Estimated by a model fitted to DFT

monoclinic HfO2 (P2_1/c), Ta(Hf)-Re(Hf) pair; ML-DFT-HSE06 (remark: shallow levels aren't counted); (-/2-) level relative to the valence band maximum 5.04 eV
sapphire (Al2O3), Cu(i)-C(O) pair; surrogate DFT-HSE06 (remark: shallow levels aren't counted); (7+/6+) level relative to the valence band maximum 0.35 eV
4H-SiC, V(Si)-Ga(C) pair; ML-predicted DFT-HSE06 (remark: shallow levels aren't counted); (0/-) level relative to the valence band maximum 1.28 eV